Estimates from a network trained on simulations for possibly hypothetical materials (not simulated directly).

formula	space group	case	functional	remark	result
(101) maricite-type VMgAgO4 surface	-	-	an ML model of the study of adsorption in HSE06+D4 (starting from r2SCAN's structures)	-	adsorption energy of H by HSE06+D4 -0.18 eV
In4NiC2	P-3, no. 147	In–Ni antisite pair, charge: 0	ML-r2SCAN meta-GGA	-	energy to exchange two nearby atoms 2.63 eV
Al4Y4Se3O9	R-3c, no. 167	-	ML-HSE06 hybrid DFT	without LO-TO splitting	highest zone-center phonon 927 cm-1
Pd12CoYSi11	Pmm2, no. 25	-	ML-r2SCAN meta-GGA	-	predicted band gap 0.00 eV
Co3V2MgSb3	Cc, no. 9	-	ML-r2SCAN+rVV10	-	shear modulus 77 GPa
(11-23) Ga2Sc2Te surface	R-3m, no. 166	-	ML-r2SCAN+D4	-	surface energy 0.89 J/m2
(NH3OH)2SiF6·2H2O	C2/c, no. 15	-	ML-r2SCAN+rVV10	-	electron effective mass 0.61 m_e
Sn2ZnBeAs4	I-42m, no. 121	-	ML-HSE06 hybrid DFT	-	predicted band gap 0.84 eV
amorphous Fe72P28	-	-	ML-r2SCAN meta-GGA	a learned potential made the glass; the modulus is about 15% above a fully relaxed glass's	Young's modulus 153 GPa
C9H12N2O4	P21, no. 4	C_N	ML-HSE06 hybrid DFT	further charges may be stable	transition level above valence band (+1/0) 0.90 eV
GeSi2Se6	Ibam, no. 72	-	ML-r2SCAN and r2SCAN+rVV10	-	electronic permittivity 5.85
ZnWO4(010) covered by Ge4As2Te7(0001)	-	-	ML-r2SCAN+rVV10 with HSE06 band edges	-	valence offset (film less substrate) 3.25 eV
TaC(100)/Bi2GeO5(110)	-	-	ML-r2SCAN+rVV10 with HSE06 band edges	this method failed a lab check	electron barrier 0.37 eV
YbVN2	P4/nmm	-	ML-r2SCAN+rVV10	-	bulk modulus 188 GPa
non-crystalline La–Zr–Ta–Al–O (19.9 at.% La, 9.8 at.% Zr, 4.7 at.% Ta, 1.8 at.% Al and 63.8 at.% O)	-	-	ML-r2SCAN+rVV10	a learned potential made the glass	density 6.25 g/cm³
(10-14) BeZr4B3N2 surface	R3m, no. 160	-	ML-r2SCAN meta-GGA	-	work function 3.37 eV
SrSb2O6(11-20) grown on InGaO3(0001)	-	-	ML-r2SCAN+rVV10	this method failed a lab check	work of separation 1.65 J/m²
Gd5Zr2Tc4O20	C2/m	interstitial Ag	an ML model of the study of a defect (r2SCAN, against HSE06's band edges, with one trapped carrier's self-interaction removed)	further charges may be stable	defect's formation energy in mid-gap, under the growth that favours it 3.14 eV
Bi3Al4Ta5O22	P-1, no. 2	300 K	ML-r2SCAN meta-GGA	-	isotopically pure lattice thermal conductivity 3.18 W/(m K)
ZrVRh6	P4/mmm	-	ML-r2SCAN meta-GGA	-	plasma frequency 5.26 eV
ScHfIrPtSb2	P3m1	Hf migration by the interstitial mechanism, path: the easiest	ML-r2SCAN+rVV10 on a learned potential's paths	-	migration barrier 1.98 eV
Rh2Ca3O6	R3m, no. 160	-	ML-r2SCAN meta-GGA	-	hole mass 3.5 m_e
HfO2	Pbcn, no. 60	Al_i, in the growth environment that most promotes this defect	ML-r2SCAN with HSE06 band edges	further charges may be stable	formation energy with Fermi level in mid gap -0.76 eV
RhTiSi	Pnma, no. 62	neutral V_Ti, Ti-rich limit	ML-r2SCAN meta-GGA	-	formation energy 3.21 eV